Estimated by a model fitted to DFT

Calculations on Na_Hf-Sc_Hf in baddeleyite-type HfO₂ with ML-HSE06 hybrid DFT yield an association energy for EF at midgap (positive = bound) of -0.55 eV.
Calculations on Ti_Ga-Zn_Ga in wurtzite GaN in P6₃mc, hexagonal with estimated HSE06 hybrid DFT yield an association energy for Ti_Ga¹⁺ + Zn_Ga¹⁻ -> (Ti_Ga-Zn_Ga)⁰ (positive = bound) of 0.62 eV.
Calculations on Sn_Al-Zn_Al in alpha-Al₂O₃ with ML-HSE06 hybrid DFT yield an association energy for EF at the CBM (positive = bound) of -0.3 eV.